crystal, space group, method, remark, result
"a-Ga–Ge–Te (10 at.% Ga, 46 at.% Ge and 44 at.% Te)", -, ML-r²SCAN+D3, a learned potential made the glass, ΔEf 0.00 eV/atom
PtCuZrSc, F-43m, ML-r2SCAN, -, bare plasma frequency ωpl 3.84 eV
2L-NiGeSe3, -, ML-r²SCAN+rVV10, this method failed a lab check, work of adhesion 0.296 J/m²
TcW17TaSe35, Cm, ML-r²SCAN+rVV10, -, elastic shear modulus 35.5 GPa